These calculated values have been blurred a little, so none is exact

Crystal  Space group  Case  Method  Remark  Result
HfSiO4  No. 141  diffusion of interstitial Be, zircon-type, 2+ charge state  approximate r²SCAN  -  migration energy along [0 0 1] 0.39 eV
Ti  P63/mmc  Sn migration by the vacancy mechanism, hcp, on Ti's site, paired with a vacancy of Ti  approximate r²SCAN  -  2D migration barrier in the (0 0 1) plane 0.09 eV
ZnS  No. 216  diffusion of interstitial vanadium, zinc-blende, 2+ charge state, unpaired electrons: 3  approximate r²SCAN  By the program's test, r2SCAN's top is a crossing of two electronic states, and not a smooth saddle  migration energy (E_m) for three-dimensional transport 1.37 eV
In2O3  No. 206  diffusion of interstitial Ga, bixbyite, 3+ charge state  approximate r²SCAN  -  migration energy (E_m) for three-dimensional transport 1.29 eV
HfO2  No. 14  diffusion of interstitial K, monoclinic, 1+ charge state  approximate r²SCAN  -  migration energy along [0 1 0] 2.53 eV
WSe2  No. 194  diffusion of interstitial Cu, bulk 2H, 1+ charge state  approximate HSE  -  2D migration barrier in the (0 0 1) plane 0.55 eV
GeO2  No. 136  diffusion of interstitial Co, rutile, 3+ charge state  approximate HSE  At the highest saddle the closed shell isn't the lowest electronic state; If the spin changes on the way, to 4 unpaired electrons, the barrier in r2SCAN in the smaller cell could be as low as 1.75 eV; If the spin changes on the way, to 2 unpaired electrons, the barrier in r2SCAN could be as low as 1.59 eV; If the spin changes on the way, to 2 unpaired electrons, the barrier in HSE06 could be as low as 1.46 eV  migration energy along [1 -1 0] 2.82 eV
TaN  No. 187  Re–vacancy pair moving on the Ta sublattice, WC-type  approximate r²SCAN  -  2D migration barrier in the (0 0 1) plane 3.43 eV
AlN  No. 186  diffusion of interstitial C, wurtzite, 2- charge state  approximate r²SCAN  In r2SCAN a form with the displaced host atom further from the guest, or the host further rearranged, lies up to 0.1 eV below the lowest compact form  migration energy (E_m) for three-dimensional transport 1.57 eV
BN  No. 216  diffusion of interstitial In, zinc-blende, 1+ charge state  approximate r²SCAN  -  migration energy (E_m) for three-dimensional transport 6.15 eV
Ga2O3  No. 12  diffusion of interstitial Cr, β-phase, 3+ charge state, unpaired electrons: 3  approximate HSE  In r2SCAN a form with the displaced host atom further from the guest, or the host further rearranged, lies up to 0.3 eV below the lowest compact form; By the program's test, r2SCAN's top is a crossing of two electronic states, and not a smooth saddle  migration energy along [0 0 1] 1.27 eV
InGaAs2  P-4m2  N migration by the interstitial mechanism, ordered zinc-blende, charge 0, unpaired electrons: 1  approximate r²SCAN  In r2SCAN, at the highest saddle, a mostly filled level lies 0.45 eV above the host's conduction edge, so with that method's gap the defect may not hold this charge there  2D migration barrier in the (0 0 1) plane 0.74 eV
ZnSe  No. 216  diffusion of interstitial P, zinc-blende, 1- charge state  approximate HSE  -  migration energy (E_m) for three-dimensional transport 0.8 eV
GaN  No. 186  diffusion of interstitial B, wurtzite, 1+ charge state  approximate HSE  -  2D migration barrier in the (0 0 1) plane 1.8 eV
TiO2  No. 136  diffusion of interstitial Ag, rutile, 2+ charge state, unpaired electrons: 1  approximate r²SCAN  The test that the top is a first-order saddle didn't settle  migration energy along [0 0 1] 0.43 eV
SnO  No. 129  diffusion of interstitial Fe, tetragonal, 1+ charge state, unpaired electrons: 3  approximate r²SCAN  -  2D migration barrier in the (0 0 1) plane 0.38 eV
CdTe  No. 216  Cu–vacancy pair moving on the Cd sublattice, zinc-blende, 3- charge state  approximate r²SCAN  The guest and the vacancy have formal charges of one sign, so they may repel, and be kept together only by the definition  migration energy (E_m) for three-dimensional transport 1.03 eV